Predictions of a model fitted to DFT for real and hypothetical materials (not first-principles results).

Task: estimate the ML model of the study of a defect (r2SCAN, against HSE06's band edges) result for an Al dopant on a Ge site in ZnBeGe2N4 (#7) (remark: further charges may be stable).
Answer: ΔEf of the defect at midgap under optimal growth conditions for its formation 0.43 eV